Surrogate-model predictions

Nb3Pt(111) grown on PtSe2(0001); ML-r2SCAN+rVV10; interfacial work of separation 2.78 J/m2
ThN(100) grown on HgIn(01-12); ML-r2SCAN+rVV10; interfacial work of separation 1.66 J/m2
MoP(0001) grown on Cu2GeTe3(121); ML-r2SCAN+rVV10; interfacial work of separation 3.01 J/m2
LiZnP(110) grown on BAs(110); ML-r2SCAN+rVV10; interfacial work of separation 0.93 J/m2
Sr2In2O5(100) grown on PtAs2(100); ML-r2SCAN+rVV10; interfacial work of separation 1.87 J/m2
Cmce Bi2TeO6(010) on I-42m Ag2ZnSnS4(001); ML-r2SCAN+rVV10; interfacial work of separation 0.64 J/m2
Ag(111) grown on SmRh(100); ML-r2SCAN+rVV10; interfacial work of separation 2.74 J/m2
LaAsTe(100) grown on KBrO3(11-20); ML-r2SCAN+rVV10; interfacial work of separation 0.7 J/m2
P-3m1 Ag2F(10-10) on Fm-3m GdSb(100); ML-r2SCAN+rVV10; interfacial work of separation 1.93 J/m2
Si-terminated V3Si(111) (A15 structure)–La(001) interface; ML-r2SCAN+rVV10 (remark: this method has passed no lab check, and failed one on pairs that react); interfacial work of separation 2.79 J/m2
I4/mcm Nb5Si3(100) on P4/nmm Ta2Se(001); ML-r2SCAN+rVV10; interfacial work of separation 1.55 J/m2
NbIr(110) grown on ScPt3(110); ML-r2SCAN+rVV10; interfacial work of separation 4.96 J/m2
ScB12(110) grown on Ti2GaC(0001); ML-r2SCAN+rVV10; interfacial work of separation 5.61 J/m2
ScPd3(110) grown on Ca3WO6(001); ML-r2SCAN+rVV10 (remark: this method failed a lab check: work of separation); interfacial work of separation 1.76 J/m2
VN(100) grown on InGaSb2(100) [zincblende (110)]; ML-r2SCAN+rVV10 (remark: this method failed a lab check: work of separation); interfacial work of separation 0.66 J/m2
hexagonal NbN(10-10) grown on Pd4Se(110); ML-r2SCAN+rVV10; interfacial work of separation 2.23 J/m2
Si(100) grown on Ca2AsI(10-14); ML-r2SCAN+rVV10; interfacial work of separation 1.03 J/m2
Fe3O4(110) grown on In(101); ML-r2SCAN+rVV10; interfacial work of separation 0.92 J/m2
ScPt(110) grown on AlSb(110); ML-r2SCAN+rVV10 (remark: this method failed a lab check: work of separation); interfacial work of separation 1.47 J/m2
YI3(0001) grown on Tm2O2S(0001); ML-r2SCAN+rVV10; interfacial work of separation 0.27 J/m2
TaO2(110) grown on TaIr3(100); ML-r2SCAN+rVV10; interfacial work of separation 2.87 J/m2
CeO2(110) (fluorite structure)–Au(001) interface; ML-r2SCAN+rVV10 (remark: this method failed a lab check: a work of adhesion's change between two substrates); interfacial work of separation 0.92 J/m2
Fm-3m LaBi(100) on P6/mmm YbSi2(11-21); ML-r2SCAN+rVV10; interfacial work of separation 1.08 J/m2
InS(010) grown on SrNiF6(11-20); ML-r2SCAN+rVV10; interfacial work of separation 0.81 J/m2
Ba4Ta2O9(10-10) grown on RbO(001); ML-r2SCAN+rVV10; interfacial work of separation 0.54 J/m2
ε-GaSe(0001) grown on Li2Te(110); ML-r2SCAN+rVV10; interfacial work of separation 0.21 J/m2
ScPt3(100) grown on V3B4(001); ML-r2SCAN+rVV10; interfacial work of separation 4.69 J/m2
Na3Sb(10-10) grown on rhombohedral InSe(0001); ML-r2SCAN+rVV10; interfacial work of separation 0.27 J/m2
BaSb2O6(11-20) grown on ZnF2(101); ML-r2SCAN+rVV10; interfacial work of separation 1.15 J/m2
Nb2O5(111) (B-type pentoxide structure)–Pb(111) interface; ML-r2SCAN+rVV10 (remark: this method failed a lab check: a work of adhesion's change between two substrates); interfacial work of separation 0.43 J/m2
YPt2(111) grown on IrO2(101); ML-r2SCAN+rVV10; interfacial work of separation 4.39 J/m2
CaHBr(001) grown on AlAs(110); ML-r2SCAN+rVV10; interfacial work of separation 0.24 J/m2